Estimates, from a fitted model

For each compound: ML-estimated bandgap [eV]; ML-estimated formation enthalpy [eV/atom]; ML-estimated bulk modulus K [GPa]
ScAuSn0.5In0.5 (F-43m): 0.17, -0.73, 95
NaGaS0.12Se1.88: 2.69, -1.03, 31.7
Ag3SH0.44F0.56: 1.42, -0.28, 57
Sn0.95Cd0.05O2: 3.82, -1.96, 208
Ba0.68Sr0.32ZrO3: 5.02, -3.67, 151
Ca2Se2.82Sb0.18O8: 4.33, -1.87, 39.2
LiSnAsS4: 2.09, -0.61, 22.7
Ba0.96Sr5Ca0.04S6: 3.97, -2.44, 54